Estimates, from a fitted model

# ML-estimated energy gap [eV]; ML-estimated thermal conductivity [W/(m K)]
Co2.9In0.1O4, 1.5 9
As0.98Tl0.02S, 2.2 1.5
SnS1.02Se0.98, 1.6 4.0
NaCdBO3, 4.0 2.6
Bi3In5S12, 1.5 0.9
Mn0.58Zn0.42GeN2 (Pna21), 2.6 12
Lu0.82Ho0.18VO4 (I41/amd), 3.7 6.7
Hg3Se2Br1.8Cl0.2 (C2/m), 2.3 0.33